However they are worded, all statements below give machine-learned estimates of the named method's results, not calculations or measurements. Some random noise has been added.

What does ML-predicted HSE06 give for the binding energy (energy released when two neutral defects form a neutral pair) of Mg at a site normally held by Zn in the first coordination shell of Se substituting for O in ZnO (P63mc)? 0.4 eV.
Evaluating the defect-pair binding energy for the Be_Mg substitutional defect in the first coordination shell of H occupying one O site in MgO (remark: all defects neutral) with ML-predicted HSE06 gives 0.9 eV.
In the case of the first-neighbour pair formed by F occupying one S site and an adsorbed Au atom in monolayer WS2, the association energy (energy released on pairing, with all species neutral) from ML-predicted HSE06 is 1.7 eV.
For a pair of adjacent defects in SrTiO3 comprising In substituting for Sr and Cd at a site normally held by Ti (remark: all defects neutral), the ML-predicted HSE06 pair binding energy is 3.40 eV.
The ML-predicted HSE06 functional places the pair binding energy (energy of the isolated neutral defects minus that of the neutral pair) for a single Nb atom replacing Zn next to substitutional Br on the S site in ZnS (F-43m) at about 0.25 eV.
In the ML-predicted HSE06 description of interstitial Au paired with Te at a site normally held by F at nearest-neighbour distance in fluorite CaF2, the neutral-pair binding energy is 1.83 eV.
For the neutral binding energy (referenced to the two isolated neutral defects, positive if pairing is favoured) of Na at an interstitial site in the first coordination shell of Cl substituting for N in AlN (P63mc), ML-predicted HSE06 yields about 1.0 eV.
The entry for interstitial S and a single W atom replacing La in adjacent positions in the hexagonal La2O3 lattice records the ML-predicted HSE06 pairing energy (isolated neutral defects minus neutral pair, positive if bound) as about 2.2 eV.
When the Ru-on-Si substitution and the V_O defect side by side in ZrSiO4 is treated with ML-predicted HSE06, the binding energy (neutral pair relative to its separate neutral parts, positive if bound) is 4.2 eV.
With ML-predicted HSE06, the association energy (energy released on pairing, with all species neutral) for interstitial Cu with the Ta interstitial as its nearest neighbour in HfO2 (P21/c) is -0.4 eV.
